Estimates from a network trained on simulations for known or invented materials (not first-principles results):

SnSeS homobilayer
functional: ML-r2SCAN+rVV10
remark: this method failed a lab check
work of separation: 0.25 J m-2

bilayer KF(H2O)2
functional: ML-r2SCAN+rVV10
remark: this method failed a lab check
work of separation: 0.56 J m-2

bilayer TaFeTe4
functional: ML-r2SCAN+rVV10
remark: this method failed a lab check
work of separation: 0.36 J m-2

bilayer FeTe
functional: ML-r2SCAN+rVV10
remark: this method failed a lab check
work of separation: 0.32 J m-2